Properties predicted by machine learning.

Within ML-r2SCAN+rVV10 with HSE06 band edges, the point defect F_Se in In3AgP2Se2 in P-4m2, no. 115 (at the allowed chemical potentials that minimize its formation energy) (remark: further charges may be stable) is found to have a defect formation energy E^f for a mid-gap Fermi level of 1.13 eV.
Within ML-r2SCAN with HSE06 band edges, the point defect K_i in Al2CdO4 in Fd-3m, no. 227 (at the allowed chemical potentials that minimize its formation energy) (remark: further charges may be stable) is found to have a defect formation energy E^f for a mid-gap Fermi level of 6.22 eV.
Mg on Li's site in Li2CaGeO4 in I-42m (in the growth that favours it most) was studied in ML-r2SCAN with HSE06 band edges (remark: further charges may be stable), where its defect formation energy E^f for a mid-gap Fermi level equals 0.15 eV.
The point defect H_i in PdS in P4_2/m, no. 84 was studied in an ML model of the study of a defect (r2SCAN, against HSE06's band edges) (remark: further charges may be stable), where its E_f(defect) at E_F = (E_V + E_C)/2 for the most favorable chemical potentials equals 0.31 eV.
The point defect Ag_As in ZnAs2 in P4_32_12, no. 96 (at the allowed chemical potentials that minimize its formation energy) was studied in ML-r2SCAN with HSE06 band edges (remark: further charges may be stable), where its defect formation energy E^f for a mid-gap Fermi level equals 1.78 eV.
The point defect C_Tl in Tl3InP4 in P-43m, no. 215 was studied in an ML model of the study of a defect (r2SCAN, against HSE06's band edges) (remark: further charges may be stable), where its E_f(defect) at E_F = (E_V + E_C)/2 for the most favorable chemical potentials equals 2.74 eV.
Within ML-r2SCAN with HSE06 band edges, the point defect H_i in cation-ordered rock-salt NbLi3O4 (at the allowed chemical potentials that minimize its formation energy) (remark: further charges may be stable) is found to have a defect formation energy E^f for a mid-gap Fermi level of 0.63 eV.
Al on Hf's site in BaHf2O5 in C2/m (in the growth that favours it most) was studied in ML-r2SCAN with HSE06 band edges (remark: further charges may be stable), where its defect formation energy E^f for a mid-gap Fermi level equals 0.26 eV.
The point defect V_Fe in FeSe2 in Pnnm, no. 58 (at the allowed chemical potentials that minimize its formation energy) was studied in ML-r2SCAN with HSE06 band edges (remark: further charges may be stable), where its defect formation energy E^f for a mid-gap Fermi level equals 0.77 eV.
P on As's site in Ca3Ge2As4 in P21/c (in the growth that favours it most) was studied in ML-r2SCAN with HSE06 band edges (remark: further charges may be stable), where its defect formation energy E^f for a mid-gap Fermi level equals -0.03 eV.
Within ML-r2SCAN+rVV10 with HSE06 band edges, the point defect V_Mg in BiMgSr2P in P2_1/m, no. 11 (at the allowed chemical potentials that minimize its formation energy) (remark: further charges may be stable) is found to have a defect formation energy E^f for a mid-gap Fermi level of 1.67 eV.
Within ML-r2SCAN with HSE06 band edges, the point defect Mo_V in VLaO4 in P2_1/c, no. 14 (at the allowed chemical potentials that minimize its formation energy) (remark: further charges may be stable) is found to have a defect formation energy E^f for a mid-gap Fermi level of -0.99 eV.